crystal & space group & theory & interband imaginary permittivity ε″ at 1.25 eV \\
\hline
Mg₂CuAg₂ & C2/c & ML-r2SCAN & 15 \\
V₂GaO & R3m & ML-r2SCAN & 27 \\
Sc₈CAs₃Se₃ & R3̄m & ML-r2SCAN & 6 \\
LaRu2Al10 & Cmcm & ML-r2SCAN & 30 \\
Sr₈ZnAl₂ & C2/m & ML-r2SCAN & 24 \\
Ta₅RhCu₄ & P4/mmm & ML-r2SCAN & 34 \\
Tm₃Ru & Cmmm & ML-r2SCAN & 25 \\
ScPd₆Sn₄ & P6̄m2 & ML-r2SCAN & 26 \\
Hf3V8Sn & P3m1 & ML-r2SCAN & 41 \\
La₂Rh₄CuIn₃ & P4̄m2 & ML-r2SCAN & 30 \\
Nb3Os & Pm-3n & ML-r2SCAN & 46 \\
Ga₆O₈Cl & R3̄ & ML-r2SCAN & 1.0 \\
BaCa₂Zn₃ & P4/mmm & ML-r2SCAN & 13 \\
PdAgAu3 & C2/m & ML-r2SCAN & 14 \\
Ti₂CoPdPt₂Ir₂ & P4̄m2 & ML-r2SCAN & 35 \\
Sc₄Pt₃Zn & R3̄m & ML-r2SCAN & 14 \\